Estimates, from a fitted model

For each compound: ML-estimated Young's modulus [gigapascals]; ML-estimated bulk modulus [GPa]
Cr₂SnY 109 84
Er0.667Yb0.667Lu0.667Si1.9Ge0.1O7 195 155
Ta₀.₉₈₉Nb₀.₀₁W₀.₀₀₁C₀.₉₃₂ 508 347
Fe₀.₉₅Ni₀.₀₅ 191 153
LaO4 86 87
Rb₈AlGa₃O₄ 27.3 22.9
ZrNb₄CN₄ 426 292
FeGe3Sm 125 97
Al(MnGe)6 211 131
Ti₆AlGeC₄ 311 166
Fe₀.₉₈Ni₀.₀₂ 200 157
Ti₄ZrC₄Mg 290 167
EuIr₆ 320 242
Mo₀.₇₅Fe₂.₂₅Ir₅ 397 289
Ti₆AlSiO₄ 248 185
HfTiMoC3 (Fm-3m) 461 267